Crystal & Theory & Result \\
\hline
interface of AlxGa1−xSb (x = 0.9375) with In0.6875Ga0.3125As0.5625Sb0.4375 grown on InP(110) & ML-HSE06+SOC & predicted band gap of Al0.9375Ga0.0625Sb 0.89 eV \\
interface of CdTe with InP grown on MgS(001) & ML-HSE06+SOC & predicted band gap of CdTe 0.62 eV \\
interface of In0.3125Ga0.6875As0.75P0.25 with Ge1−xSnx (x = 0.03125) grown on GaP0.5625Sb0.4375(001) & ML-HSE06+SOC & predicted band gap of In0.3125Ga0.6875As0.75P0.25 1.10 eV \\
interface of GaAs1−xSbx (x = 0.8125) with In0.4375Al0.1875Ga0.375As grown on GaAs(001) & ML-HSE06+SOC & predicted band gap of GaAs0.1875Sb0.8125 0.56 eV \\